Predictions of a model fitted to DFT for materials that may not exist (not first-principles results).

formula; symmetry; case; theory; remark; result
ordered Mg0.2Cd0.8S; P3m1, trigonal; vacant S site (Va_S); ML-HSE; further charges may be stable; ε(−1/0) − E_v 2.63 eV
Tl2USb2S6; P2_1/c, monoclinic; neutral vacant S site (Va_S), S-rich; ML-r2SCAN+rVV10; -; ΔE_f 1.94 eV